These calculated values have been blurred a little, so none is exact

formula  space group  system  theory  remark  result
alpha-Al2O3  R-3c  F on O's site next to La on Al's site  approximate HSE06  the host may rearrange around F_O–La_Al(+3)  (3+/2+) defect level above the top of the valence band -0.29 eV
4H-carborundum  -  defect pair of substitutional Mg on the Si site and substitutional Al on the Si site  approximate HSE06  -  (2-/3-) defect level above the top of the valence band 2.27 eV
cubic diamond (carbon)  -  defect pair of S on a lattice site and P on a lattice site  approximate HSE06  -  (+/-) defect level above the top of the valence band 3.91 eV
GaN (gallium mononitride)  -  defect pair of substitutional Mg on the Ga site and substitutional As on the N site  approximate HSE06  As_N–Mg_Ga can rearrange into a lower defect  acceptor ionization energy (0/-) 1.32 eV
AlN (aluminium nitride)  -  defect pair of substitutional Ti on the Al site and substitutional Si on the Al site  approximate HSE06  -  (+/0) defect level above the top of the valence band 4.6 eV
HfZrO4 (hafnium zirconate)  Pc, monoclinic  defect pair of the O vacancy and substitutional Al on the Hf site, ordered alloy  approximate HSE06  -  (2+/+) defect level above the top of the valence band 0.69 eV
monoclinic zirconium(IV) oxide  -  defect pair of interstitial F and substitutional Ga on the Zr site  approximate HSE06  Ga_Zr–F_i(+1) can rearrange into a lower defect; a lower state of Ga_Zr–F_i(+1) may be missing  (+/0) defect level above the top of the valence band 0.66 eV
GaP (gallium monophosphide)  -  defect pair of substitutional Zn on the Ga site and substitutional Mg on the Ga site  approximate HSE06  -  (-/2-) defect level above the top of the valence band -0.03 eV
monoclinic HfO2  P21/c  Mg on Hf's site next to Nb on Hf's site  approximate HSE06  -  (2-/3-) defect level above the top of the valence band 4.73 eV
sinoite (disilicon dinitride oxide)  -  defect pair of the N vacancy and substitutional F on the O site  approximate HSE06  F_O–v_N(+4) may not be converged; F_O–v_N can rearrange into a lower defect; at or just beyond a band edge in HSE06  (4+/2+) defect level above the top of the valence band 0.68 eV
beta-Si3N4  P63/m  C on Si's site next to Mg on Si's site  approximate HSE06  the host may rearrange around C_Si–Mg_Si(+1)  (+/0) defect level above the top of the valence band 0.33 eV
Si (elemental silicon)  -  defect pair of Te on a lattice site and Au on a lattice site  approximate HSE06  -  acceptor ionization energy (0/-) 1.08 eV